Estimated by a model fitted to DFT

## α-quartz SiO2 (P3221), copper-oxygen pair (Cu(i)–O(i))
ML-predicted HSE06 results
E_bind (energy released on pairing) for Cu(i)^-1 + O(i)^-2 ⇌ (Cu(i)–O(i))^-3: -0.59 eV

## cassiterite (SnO2), gallium-lanthanum pair (GaSn–LaSn)
estimated HSE06 results
E_bind (energy released on pairing) for Ga(Sn)^-1 + La(Sn)^0 ⇌ (Ga(Sn)–La(Sn))^-1: 0.7 eV

## hexagonal BN, carbon-manganese pair (C(i)–Mn(i))
ML-HSE06 results
E_bind (energy released on pairing) for C(i)^-1 + Mn(i)^0 ⇌ (C(i)–Mn(i))^-1: 4.14 eV

## zinc blende GaSb (F-43m), antimony-chlorine pair (Sb(Ga)–Cl(i))
ML-predicted HSE06 results
E_bind (energy released on pairing) for Sb(Ga)^0 + Cl(i)^-1 ⇌ (Sb(Ga)–Cl(i))^-1: 0.47 eV